Machine-learning estimates, not calculations

Q: What does ML-r2SCAN+rVV10 give for 1T-PdTe2(0001) deposited on C40 TaGe2(10-11)?
A: The work of interfacial separation is 1.39 J/m^2.

Task: estimate the ML-r2SCAN+rVV10 result for Cmcm YGe(010) on P63/mmc Tm(10-11).
Answer: work of interfacial separation 2.43 J/m^2

Q: What does ML-r2SCAN+rVV10 give for Mo(110)/B-terminated TaB2(0001) (remark: this method has passed no lab check, and failed one on pairs that react)?
A: The work of separation (WoS) is 4.75 J/m^2.

Task: estimate the ML-r2SCAN+rVV10 result for Ti(0001)/VB(101) (remark: this method has passed no lab check, and failed one on pairs that react).
Answer: work of separation (WoS) 4.92 J/m^2

Q: What does ML-r2SCAN+rVV10 give for I4/mcm Hf2Si(101) on I4/mmm PbF4(001) (remark: this method failed a lab check: work of separation)?
A: The work of interfacial separation is 7.69 J/m^2.

Task: estimate the ML-r2SCAN+rVV10 result for P63/mmc Ti3SiC2(0001) on P63/mmc Mg(0001).
Answer: work of interfacial separation 2.9 J/m^2

Task: estimate the ML-r2SCAN+rVV10 result for P4/mmm CoPt(100) on R-3 La4Ti3O12(0001) (remark: this method failed a lab check: work of separation).
Answer: work of interfacial separation 1.39 J/m^2

Task: estimate the ML-r2SCAN+rVV10 result for Pm-3m SrTl(100) on I41/amd Sn(100).
Answer: work of interfacial separation 1.53 J/m^2

Q: What does ML-r2SCAN+rVV10 give for tetragonal BaNb7O9(001) deposited on cubic MgAl2O4(100) (remark: this method failed a lab check: work of separation)?
A: The work of interfacial separation is 1.94 J/m^2.

Task: estimate the ML-r2SCAN+rVV10 result for Pm-3m Ni3Si(100) on Pa-3 SrN2O6(100) (remark: this method failed a lab check: work of separation).
Answer: work of interfacial separation 0.78 J/m^2

Task: estimate the ML-r2SCAN+rVV10 result for cubic LaN(100) deposited on orthorhombic ZnGeN2(010).
Answer: work of interfacial separation 2.63 J/m^2

Task: estimate the ML-r2SCAN+rVV10 result for I4/mcm Ta2B(101) on Fm-3m Al(111).
Answer: work of interfacial separation 3.7 J/m^2